the Li-Mn compound Li₂Mn₂ (RT): ML-estimated maximum zone-centre phonon frequency = 335 cm⁻¹
La4Si3 (RT): ML-estimated maximum zone-centre phonon frequency = 284 cm⁻¹
BaGd₂Pd₀.₈Ni₀.₂O₅ (RT): ML-estimated maximum zone-centre phonon frequency = 671 cm⁻¹
HoMn₂AsO₈ (RT): ML-estimated maximum zone-centre phonon frequency = 887 cm⁻¹